A fitted model's guesses

1. Hf4CoNiAs2 (Pm): ML-r2SCAN meta-GGA net magnetization 0.000 Bohr magnetons per atom